# Values estimated by a neural network

compound  symmetry  functional  average phonon frequency [cm-1]
Cu4CoGe2S7  #5  ML-r2SCAN  213
MnFe4NiSnGeO12  R3  ML-r2SCAN+U  365
Fe2Se3Ge  P-3m1  ML-r2SCAN  138
ZnCoO(PO4)  #2  ML-r2SCAN  446
GdScS3  Pnma  ML-r2SCAN+rVV10  204
HfPtSb  #62  ML-r2SCAN  111
La4Cu4O4Se3Te  #99  ML-r2SCAN  179
Mg2V2O7  #2  ML-r2SCAN  411
BiSbTe  #62  ML-r2SCAN+rVV10  88
Na5Fe4OF15  Pnma  ML-r2SCAN+U+rVV10  270
YTeO4F  #12  ML-r2SCAN  337
Ca3Mn4Ga6S16  P2/c  ML-r2SCAN  207
RaBrCl  #62  ML-r2SCAN+rVV10  96
La2MnScSe5  #36  ML-r2SCAN  134
LiMoO2  #12  ML-r2SCAN+U  342
Sr4ZnSnOs2N10  C2221  ML-r2SCAN  339
Sr2SnF8  #8  ML-r2SCAN+U  257
Mn2Se3O8  C2/c  ML-r2SCAN+U  343
Li3CoI8  #166  ML-r2SCAN  115
Ca2Te  I4/mmm  ML-r2SCAN+rVV10  127
CsLiZn6Cu6O13  #136  ML-r2SCAN  310
BeSe  #186  ML-r2SCAN  327
TlMnS2F  #62  ML-r2SCAN  179
Ti2PtSi3  Pmmn  ML-r2SCAN  254
Cs2RbIrO4  I-4m2  ML-r2SCAN  228
V3Co8AsBrCl3O16  #1  ML-r2SCAN+U  344
TcC3O3Br  #217  ML-r2SCAN+rVV10  515
BaGa2Te4  #66  ML-r2SCAN+rVV10  113
W2MoTe6  #187  ML-r2SCAN  147
Sr2Sb  I4/mmm  ML-r2SCAN+rVV10  91
Tl2HfAs2Se6  #147  ML-r2SCAN+rVV10  117
Sc3B20  #65  ML-r2SCAN  614